- HfZn16Ge15As8P24(110) (P1, #1): ML-DFT-r2SCAN γ_surf 0.86 J/m^2